Provenance: each value below was estimated by a machine-learned model emulating the named method, and none was calculated or measured. Some random noise has been added.

ML-r²SCAN predicts the interfacial segregation energy (energy at the preferred interface site, taking the semiconductor interior as zero) for an interstitial W atom at the Si (001) face beneath a layer of a-Ho2Si2O7 (remark: an idealized interface; a learned potential made the glass) to be about 0.0 eV.
Note on Pt3Sn (111) on wolframite-structured InTaO4 (010) with an amount of Si equivalent to 3/4 ML between them (remark: not checked against measurements): relaxed work of separation with ML-r²SCAN is 1.0 J m⁻².
For Ga2O3 (100) (β-gallia type) coated with Ca (001), with S at a coverage of 0.83 ML at the boundary (remark: not checked against measurements), the work of separation after relaxation at the ML-r²SCAN level of theory is 1.4 J m⁻².
For ruthenium at an interstitial site next to vanadium at an interstitial site in anatase titanium(IV) oxide (I41/amd), ML-HSE gives the binding energy for neutral pair from neutral constituents (energy released on pairing) as 1.0 eV.
According to ML-r²SCAN, the interface segregation energy (lowest-energy interface site minus semiconductor bulk site) for As substituting for Si placed at the Nb-on-Si (001) interface (remark: an idealized interface) equals -0.82 eV.
[ML-r²SCAN+rVV10] The impurity-modified work of separation for the Au (111)-on-lithium niobate-structured LiTaO3 (10-10) interface carrying 0.20 ML of B (remark: this method failed a lab check: a work of adhesion's change between two substrates) is about 1.1 J m⁻².
The ML-HSE result for the pair stabilization energy (energy saved by combining two neutral defects into a neutral complex) of an adsorbed Ni atom directly beside the Co_W substitutional defect in WSe2 monolayer is 3.07 eV.
For the Cl interstitial neighboring substitutional Bi on the Sr site (Cl<sub>i</sub>–Bi<sub>Sr</sub>) in tetragonal SrTiO<sub>3</sub>, the ML-HSE E<sub>b</sub> (positive if bound) for neutral defects is about 3.6 eV.
Density functional theory with ML-r²SCAN puts the bulk-to-interface segregation energy for an interstitial Na atom where Er5Si3 meets Si (111) (remark: an idealized interface) at -2.18 eV.
